Calculated results with some random noise added

{"formula": "m-hafnia", "case": "Li–Mg defect pair (Li_i–Mg_Hf)", "xc": "approximate HSE06", "remark": "at or just beyond a band edge in HSE06", "trap level Et − Ev (−/2−) [eV]": 6.01}